# Approximate values from a learned model for known or invented materials (not first-principles results)

* amorphous As22Sb18Si14Te39Se7: ML-hybrid DFT (HSE06) (remark: a learned potential made the glass) predicted bandgap energy with band tails omitted 1.5 eV
* amorphous Ti81Sb19 oxynitride with 26% N: ML-hybrid DFT (HSE06) (remark: a learned potential made the glass) predicted band gap including tail states 2.8 eV